Surrogate-model predictions:

We ran ML-r²SCAN+rVV10 with HSE06 band edges on Ba3SnO (100) on MgWO4 (110) (remark: this method failed a lab check) and found that its electron barrier height is 0.35 eV. We ran ML-r²SCAN+rVV10 on Cd2Ag7Te6Mo6 (F-43m, cubic) and found that its shear modulus is 20.2 GPa. We ran ML-r²SCAN+U on Mg6Ti2O9 (C2/m, monoclinic) and found that its ΔHf is -3.07 eV/atom. We ran ML-HSE on Pd2PtP (P4/mmm) and found that its estimated bandgap is 0.00 eV.